Estimates, from a fitted model

# ML-estimated highest phonon frequency [cm-1]
C1 Co1 N1 Na4 O4 1600
Cd3 Na2 Se9 Sr3 Zn2 240
As5 Hg1 Na7 Zn3 250
LiAlS2 [Pna21] 470
Hf6 Ru1 Sb2 210
O6 Ru1 Sr2 Zn1 730
Ca3 N2 O1 Zn1 700
Ag1 F6 Rb2 Sc1 530
Ba4 Nb2 O9 [P2_1/c, No. 14] 810
As1 Fe1 K1 290
B2 O6 Rb1 Ta1 [Pmn2_1, No. 31] 1400
B2 C4 Ca3 1600
C2 Gd1 Mo1 800
Br1 Ge1 N1 900
AlAs0.29P0.71 440
Fe2 Ge1 Se4 300